Surrogate-model predictions

{"compound": "tetragonal RuO₂(100) grown on cubic ZrO₂(110)", "method": "ML-r2SCAN+rVV10", "remark": "this method failed a lab check: work of separation", "ideal work of separation [J/m2]": 1.49}
{"compound": "tetragonal Hf₂Ge(211) grown on hexagonal TiB₂(101̄1)", "method": "ML-r2SCAN+rVV10", "ideal work of separation [J/m2]": 3.5}
{"compound": "cubic CsCl(100) grown on orthorhombic SrHfO₃(010)", "method": "ML-r2SCAN+rVV10", "ideal work of separation [J/m2]": 0.63}
{"compound": "cubic Nb₃Al₂C(110) grown on tetragonal NbTe₄(100)", "method": "ML-r2SCAN+rVV10", "ideal work of separation [J/m2]": 1.75}
{"compound": "cubic Cr₃Si(111) grown on cubic Ir(100)", "method": "ML-r2SCAN+rVV10", "ideal work of separation [J/m2]": 5.93}
{"compound": "hexagonal WC(101̄1) grown on orthorhombic Sr₂PdO₃(001)", "method": "ML-r2SCAN+rVV10", "remark": "this method failed a lab check: work of separation", "ideal work of separation [J/m2]": 1.69}
{"compound": "hexagonal Tb(0001) grown on cubic ZrN(100)", "method": "ML-r2SCAN+rVV10", "ideal work of separation [J/m2]": 2.38}
{"compound": "trigonal ZrS₂(0001) grown on rhombohedral SrCN₂(112̄0)", "method": "ML-r2SCAN+rVV10", "ideal work of separation [J/m2]": 0.41}
{"compound": "cubic TiIr₃(111) grown on cubic NdSb(100)", "method": "ML-r2SCAN+rVV10", "ideal work of separation [J/m2]": 2.66}
{"compound": "monoclinic LuNbO₄(010) grown on cubic Sc₄C₃(100)", "method": "ML-r2SCAN+rVV10", "ideal work of separation [J/m2]": 1.84}
{"compound": "hexagonal FeSn(101̄0) grown on cubic TiN(100)", "method": "ML-r2SCAN+rVV10", "ideal work of separation [J/m2]": 1.22}
{"compound": "Y(0001) in contact with Hf-terminated HfB₂(0001) (aluminium diboride type)", "method": "ML-r2SCAN+rVV10", "remark": "this method has passed no lab check, and failed one on pairs that react", "ideal work of separation [J/m2]": 3.15}
{"compound": "cubic Sc₃InN(100) grown on orthorhombic CuTe(001)", "method": "ML-r2SCAN+rVV10", "ideal work of separation [J/m2]": 1.64}
{"compound": "cubic PaN(111) grown on orthorhombic Cu₂GeTe₃(101)", "method": "ML-r2SCAN+rVV10", "ideal work of separation [J/m2]": 2.6}
{"compound": "Cmcm ScGe(010) on R-3m RbPrSe2(10-14)", "method": "ML-r2SCAN+rVV10", "remark": "this method failed a lab check: work of separation", "ideal work of separation [J/m2]": 0.71}
{"compound": "P63/mmc Mg(0001) on P6322 SrTa4O11(10-12)", "method": "ML-r2SCAN+rVV10", "remark": "this method failed a lab check: work of separation", "ideal work of separation [J/m2]": 1.41}
{"compound": "orthorhombic Pd₃S(001) grown on W(100) (Im3̄m)", "method": "ML-r2SCAN+rVV10", "ideal work of separation [J/m2]": 4.42}
{"compound": "hexagonal CaTa₄O₁₁(112̄0) grown on hexagonal K₃Bi(101̄0)", "method": "ML-r2SCAN+rVV10", "ideal work of separation [J/m2]": 1.25}
{"compound": "orthorhombic Ga(100) grown on cubic MgAu(110)", "method": "ML-r2SCAN+rVV10", "ideal work of separation [J/m2]": 1.58}
{"compound": "cubic Nb(110) grown on cubic ZnSe₂(110)", "method": "ML-r2SCAN+rVV10", "remark": "this method failed a lab check: work of separation", "ideal work of separation [J/m2]": 3.18}
{"compound": "orthorhombic Co₂Si(001) grown on cubic YAg(100)", "method": "ML-r2SCAN+rVV10", "ideal work of separation [J/m2]": 4.03}
{"compound": "cubic Nb₃Te(111) grown on cubic NbN(100)", "method": "ML-r2SCAN+rVV10", "ideal work of separation [J/m2]": 2.65}
{"compound": "trigonal Ti₆O(0001) grown on orthorhombic YF₃(010)", "method": "ML-r2SCAN+rVV10", "remark": "this method failed a lab check: work of separation", "ideal work of separation [J/m2]": 1.05}
{"compound": "cubic TiN(100) grown on tetragonal Cs₂HgO₂(101)", "method": "ML-r2SCAN+rVV10", "remark": "this method failed a lab check: work of separation", "ideal work of separation [J/m2]": 0.65}
{"compound": "I4/mmm ZrAl3(001) on Pnma FeB(210)", "method": "ML-r2SCAN+rVV10", "ideal work of separation [J/m2]": 3.42}
{"compound": "orthorhombic CuSe₂(101) grown on cubic PrPt₂(100)", "method": "ML-r2SCAN+rVV10", "ideal work of separation [J/m2]": 2.72}
{"compound": "cubic ScS(100) grown on orthorhombic Cs₂Se₃(010)", "method": "ML-r2SCAN+rVV10", "remark": "this method failed a lab check: work of separation", "ideal work of separation [J/m2]": 0.71}
{"compound": "cubic Cu₃Au(111) grown on cubic PtIn₂(111)", "method": "ML-r2SCAN+rVV10", "ideal work of separation [J/m2]": 1.95}
{"compound": "I4/mmm Nd2O2Te(103) on F-43m LiAlSi(110)", "method": "ML-r2SCAN+rVV10", "ideal work of separation [J/m2]": 0.97}
{"compound": "Cmce Ga(111) on Pm-3m LaSn3(111)", "method": "ML-r2SCAN+rVV10", "ideal work of separation [J/m2]": 1.35}
{"compound": "Pm-3m ZrIr3(100) on I-42m Cu2CdGeSe4(001)", "method": "ML-r2SCAN+rVV10", "remark": "this method failed a lab check: work of separation", "ideal work of separation [J/m2]": 2.6}
{"compound": "P21/m MoTe2(001) on Cmcm SrSn(001)", "method": "ML-r2SCAN+rVV10", "ideal work of separation [J/m2]": 0.63}